Estimates, from a fitted model

Columns: ML-estimated heat conductivity [W/(m K)]; ML-estimated Debye temperature [kelvin]
FeAsSe₂O 2.2 206
La2O5Sn 3.3 380
Rb3Mg2I3Cl4 0.71 179
LuNi₀.₉₅Co₀.₀₅Sb [No. 216] 3.5 314
PtBr₂ (platinum dibromide) 3.8 123
Cu₀.₇₅Ag₀.₂In₀.₉₉Au₀.₀₁Te₂ 1.8 186
Ca₂GeAs₂ 1.7 315
K₀.₀₉Na₂.₉₁PSe₄ 0.8 188